ML-r2SCAN+U+rVV10 gives Rb2CePdPb2Br6Cl6 in P-1, no. 2 an effective hole mass of 2.89 m_0. ML-r2SCAN+rVV10 predicts that Cs2MgBr3Cl in Immm, no. 71 has an effective hole mass of 2.51 m_0. ML-r2SCAN+rVV10 gives C10H5IO3 in P-1 an effective hole mass of 4.8 m_0. ML-r2SCAN+rVV10 gives Rb4La2Te2SeS2 in P2_1, no. 4 an effective hole mass of 1.73 m_0. ML-r2SCAN meta-GGA predicts that NaCd2Zn2As3 in R-3m, no. 166 has an effective hole mass of 0.40 m_0. ML-r2SCAN meta-GGA gives Ag6Nb2O5(AsO4)2 in C2/c, no. 15 an effective hole mass of 8.8 m_0. ML-r2SCAN meta-GGA gives Na2NiH4 in I4/mmm, no. 139 an effective hole mass of 4.4 m_0. ML-r2SCAN, averaged at 300 K, over all directions gives LaSmH2O4 in Cmce, no. 64 a ⟨mh*⟩ of 1.87 m_0. ML-r2SCAN+rVV10 predicts that C6H6TlTa3O4 in P2_1/c, no. 14 has an effective hole mass of 2.66 m_0. ML-r2SCAN+rVV10 predicts that Sr4As9P3 in C2/m, no. 12 has an effective hole mass of 0.82 m_0. ML-r2SCAN meta-GGA gives sodium orthoniobate in I-43m, no. 217 an effective hole mass of 8.5 m_0. ML-r2SCAN meta-GGA gives Ba8Ta2Mn3Pt3O28 in P-1, no. 2 an effective hole mass of 8.0 m_0.